Machine-learning estimates, not calculations

Within ML-predicted HSE06, the (Li_Hf + Y_Hf) complex in ferroelectric orthorhombic hafnium oxide is found to have an E_bind (positive if bound) for Li_Hf¹⁺ + Y_Hf⁰ -> (Li_Hf–Y_Hf)¹⁺ of 1.06 eV.
The (In_Ga + Sc_Ga) complex in cubic gallium arsenide was studied in estimated HSE06, where its E_bind (positive if bound) for E_F at midgap equals -0.01 eV.
Within ML-HSE06, Re on Si's site next to interstitial vanadium (V, which isn't a vacancy) in HfSiO4 (I41/amd) is found to have an E_bind (positive if bound) for neutral pair from neutral constituents of 1.72 eV.
The (Ca_Si + Zn_Si) complex in alpha-quartz silica was studied in ML-estimated HSE06, where its E_bind (positive if bound) for neutral pair from neutral constituents equals 2.95 eV.